Compound & Method & Remark & Hole barrier from the first layer into the second [eV] \\
\hline
β-Al$_{1.5}$In$_{0.25}$Ga$_{0.25}$O$_{3}$/β-Sc$_{2}$O$_{3}$ heterostructure, pseudomorphic on β-In$_{0.25}$Ga$_{1.75}$O$_{3}$(010) & an ML model of a dielectric-dependent hybrid+SOC & this method failed a lab check & -0.27 \\
KNb0.5Sb0.5O3/Y0.5Bi0.5ScO3 on AgTaO3(001) & an ML model of a dielectric-dependent hybrid+SOC & this method failed a lab check & -1.39 \\
β-Al$_{0.5}$In$_{0.25}$Ga$_{1.25}$O$_{3}$/β-Al$_{1.5}$In$_{0.25}$Ga$_{0.25}$O$_{3}$ heterostructure, pseudomorphic on β-Ga$_{2}$O$_{3}$(010) & an ML model of a dielectric-dependent hybrid+SOC & this method failed a lab check & 0.29 \\
La$_{0.5}$Y$_{0.5}$LuO$_{3}$/K$_{0.5}$Ag$_{0.5}$TaO$_{3}$ heterostructure, pseudomorphic on NdGaO$_{3}$(001) & an ML model of a dielectric-dependent hybrid+SOC & this method failed a lab check & 0.25 \\
β-Al$_{1.5}$In$_{0.5}$O$_{3}$/β-AlIn$_{0.25}$Ga$_{0.75}$O$_{3}$ heterostructure, pseudomorphic on β-Al$_{0.75}$In$_{0.5}$Ga$_{0.75}$O$_{3}$(001) & an ML model of a dielectric-dependent hybrid+SOC & this method failed a lab check & -0.17 \\
β-In0.5Ga1.5O3/β-AlGaO3 on β-Ga2O3(010) & an ML model of a dielectric-dependent hybrid+SOC & this method failed a lab check & 0.04 \\
KTa$_{0.25}$Sb$_{0.75}$O$_{3}$/Ba$_{0.5}$Pb$_{0.5}$HfO$_{3}$ heterostructure, pseudomorphic on NdGaO$_{3}$(001) & an ML model of a dielectric-dependent hybrid+SOC & this method failed a lab check & -1.56 \\
CaSnO$_{3}$/PbHf$_{0.5}$Ge$_{0.5}$O$_{3}$ heterostructure, pseudomorphic on K$_{0.5}$Ag$_{0.5}$NbO$_{3}$(001) & an ML model of a dielectric-dependent hybrid+SOC & this method failed a lab check & -1.52 \\
KNb0.75Sb0.25O3/Sr0.5Ba0.5ZrO3 on K0.5Ag0.5NbO3(001) & an ML model of a dielectric-dependent hybrid+SOC & this method failed a lab check & 0.08 \\
PbHf$_{0.75}$Sn$_{0.25}$O$_{3}$/LaSc$_{0.5}$Lu$_{0.5}$O$_{3}$ heterostructure, pseudomorphic on Ba$_{0.5}$Ca$_{0.5}$ZrO$_{3}$(001) & an ML model of a dielectric-dependent hybrid+SOC & this method failed a lab check & 0.31 \\
Ba$_{0.5}$Sr$_{0.5}$TiO$_{3}$/K$_{0.5}$Na$_{0.5}$TaO$_{3}$ heterostructure, pseudomorphic on SrHfO$_{3}$(001) & an ML model of a dielectric-dependent hybrid+SOC & this method failed a lab check & 0.35 \\
SrHf0.5Sn0.5O3/KNb0.5Sb0.5O3 on SrZrO3(001) & an ML model of a dielectric-dependent hybrid+SOC & this method failed a lab check & -0.46 \\
β-Al$_{0.75}$In$_{0.5}$Ga$_{0.75}$O$_{3}$/β-AlGaO$_{3}$ heterostructure, pseudomorphic on β-Al$_{0.25}$In$_{0.25}$Ga$_{1.5}$O$_{3}$(010) & an ML model of a dielectric-dependent hybrid+SOC & this method failed a lab check & 0.03 \\
β-Al$_{0.25}$In$_{0.5}$Ga$_{1.25}$O$_{3}$/β-Ga$_{2}$O$_{3}$ heterostructure, pseudomorphic on β-Al$_{1.25}$In$_{0.25}$Ga$_{0.5}$O$_{3}$($\bar{2}$01) & an ML model of a dielectric-dependent hybrid+SOC & this method failed a lab check & 0.41 \\
β-Al$_{0.75}$Ga$_{1.25}$O$_{3}$/β-Al$_{0.5}$In$_{0.25}$Ga$_{1.25}$O$_{3}$ heterostructure, pseudomorphic on β-Al$_{1.5}$In$_{0.5}$O$_{3}$(001) & an ML model of a dielectric-dependent hybrid+SOC & this method failed a lab check & -0.11 \\
LaAl$_{0.75}$Sc$_{0.25}$O$_{3}$/K$_{0.5}$Ag$_{0.5}$NbO$_{3}$ heterostructure, pseudomorphic on LaGaO$_{3}$(001) & an ML model of a dielectric-dependent hybrid+SOC & this method failed a lab check & -0.57 \\
KTaO$_{3}$/Ba$_{0.5}$Sr$_{0.5}$Zr$_{0.75}$Sn$_{0.25}$O$_{3}$ heterostructure, pseudomorphic on SrHf$_{0.75}$Ti$_{0.25}$O$_{3}$(001) & an ML model of a dielectric-dependent hybrid+SOC & this method failed a lab check & 0.42 \\
NaSbO$_{3}$/PbZr$_{0.25}$Ge$_{0.75}$O$_{3}$ heterostructure, pseudomorphic on Ba$_{0.5}$Sr$_{0.5}$TiO$_{3}$(001) & an ML model of a dielectric-dependent hybrid+SOC & this method failed a lab check & -1.50 \\
KSbO$_{3}$/Ba$_{0.5}$Sr$_{0.5}$Hf$_{0.75}$Ti$_{0.25}$O$_{3}$ heterostructure, pseudomorphic on SrZrO$_{3}$(001) & an ML model of a dielectric-dependent hybrid+SOC & this method failed a lab check & 0.03 \\
KTa$_{0.5}$Sb$_{0.5}$O$_{3}$/K$_{0.5}$Na$_{0.5}$Ta$_{0.25}$Nb$_{0.75}$O$_{3}$ heterostructure, pseudomorphic on KSbO$_{3}$(001) & an ML model of a dielectric-dependent hybrid+SOC & this method failed a lab check & -0.50 \\
β-AlIn0.5Ga0.5O3/β-AlIn0.25Ga0.75O3 on β-Al0.5Ga1.5O3(010) & an ML model of a dielectric-dependent hybrid+SOC & this method failed a lab check & 0.06 \\
β-Al$_{0.25}$In$_{0.25}$Ga$_{1.5}$O$_{3}$/β-Al$_{1.25}$Ga$_{0.75}$O$_{3}$ heterostructure, pseudomorphic on β-Al$_{0.5}$In$_{0.25}$Ga$_{1.25}$O$_{3}$($\bar{2}$01) & an ML model of a dielectric-dependent hybrid+SOC & this method failed a lab check & 0.37 \\
KTa$_{0.75}$Sb$_{0.25}$O$_{3}$/Na$_{0.5}$Ag$_{0.5}$TaO$_{3}$ heterostructure, pseudomorphic on YInO$_{3}$(001) & an ML model of a dielectric-dependent hybrid+SOC & this method failed a lab check & -0.72 \\
La$_{0.5}$Bi$_{0.5}$GaO$_{3}$/SrSn$_{0.25}$Ti$_{0.75}$O$_{3}$ heterostructure, pseudomorphic on NaTa$_{0.75}$Sb$_{0.25}$O$_{3}$(001) & an ML model of a dielectric-dependent hybrid+SOC & this method failed a lab check & 0.72 \\
β-Al0.5Ga1.5O3/β-In0.5Ga1.5O3 on β-Al0.25In0.25Ga1.5O3(−201) & an ML model of a dielectric-dependent hybrid+SOC & this method failed a lab check & -0.24 \\
PbSnO$_{3}$/Sr$_{0.5}$Pb$_{0.5}$SnO$_{3}$ heterostructure, pseudomorphic on PbHf$_{0.75}$Ti$_{0.25}$O$_{3}$(001) & an ML model of a dielectric-dependent hybrid+SOC & this method failed a lab check & 0.13 \\
PbHf0.25Ti0.75O3/SrHf0.25Ti0.75O3 on SrHf0.25Ti0.75O3(001) & an ML model of a dielectric-dependent hybrid+SOC & this method failed a lab check & 1.01 \\
β-Al$_{0.75}$In$_{0.5}$Ga$_{0.75}$O$_{3}$/β-Al$_{1.25}$Ga$_{0.75}$O$_{3}$ heterostructure, pseudomorphic on β-Al$_{0.75}$Ga$_{1.25}$O$_{3}$(001) & an ML model of a dielectric-dependent hybrid+SOC & this method failed a lab check & 0.43 \\
β-Al$_{1.25}$In$_{0.5}$Ga$_{0.25}$O$_{3}$/β-Al$_{1.25}$Ga$_{0.75}$O$_{3}$ heterostructure, pseudomorphic on β-Al$_{0.75}$Ga$_{1.25}$O$_{3}$($\bar{2}$01) & an ML model of a dielectric-dependent hybrid+SOC & this method failed a lab check & 0.50 \\
La$_{0.5}$Bi$_{0.5}$Sc$_{0.75}$In$_{0.25}$O$_{3}$/KNbO$_{3}$ heterostructure, pseudomorphic on BaSn$_{0.25}$Ti$_{0.75}$O$_{3}$(001) & an ML model of a dielectric-dependent hybrid+SOC & this method failed a lab check & 0.68 \\
BiGaO$_{3}$/NaTa$_{0.5}$Sb$_{0.5}$O$_{3}$ heterostructure, pseudomorphic on Ba$_{0.5}$Sr$_{0.5}$TiO$_{3}$(001) & an ML model of a dielectric-dependent hybrid+SOC & this method failed a lab check & 1.35 \\
β-In0.25Ga1.75O3/β-Al1.5Ga0.5O3 on β-Ga2O3(001) & an ML model of a dielectric-dependent hybrid+SOC & this method failed a lab check & 0.28 \\